Ni/α-Ga2O3(11-20) contact | ML-r²SCAN | interfacial energy γ 2.01 J m⁻²
As3Ge2Si(010) slab [C2/m, #12] | ML-r²SCAN+rVV10 | ionisation energy 5.25 eV
MnPt2Ti4Zn [Pmmm, #47] | ML-r²SCAN | ΔEf -0.59 eV atom⁻¹
F24K7Tl7Y [P-1, #2] | ML-r²SCAN | average electron effective mass 2.23 m0
In0.125Al0.875N/Al0.375Ga0.625N on GaN(0001) | ML-HSE06 + spin-orbit coupling (remark: this method failed a lab check) | ΔEc (second layer relative to the first layer) -0.21 eV
GaIn2Mg(110) slab [I4/mcm, #140] | ML-r²SCAN | surface formation energy 0.50 J m⁻²
orthorhombic CrB(111) on an orthorhombic InS(010) substrate | ML-r²SCAN+rVV10 with HSE06 band edges (remark: this method failed a lab check) | n-type Schottky barrier 0.64 eV
BSi2Ti6 [P-62m, #189] | ML-PBEsol | resistivity ρ at 300 K 25.2 μΩ cm
GaIr2Ti8 [C2/m, #12] | ML-r²SCAN | predicted VBM–CBM gap 0.00 eV
MoO7Te2 [Pmn21, #31] | ML-HSE06 | predicted VBM–CBM gap 3.92 eV
amorphous Ta50Si24Sb13Te13 | ML-r²SCAN+rVV10 (remark: a learned potential made the glass) | mass density ρm 10.83 g/cm^3
Sb71Se24Ge5 glass | ML-r²SCAN+rVV10 (remark: a learned potential made the glass) | formation energy 0.03 eV atom⁻¹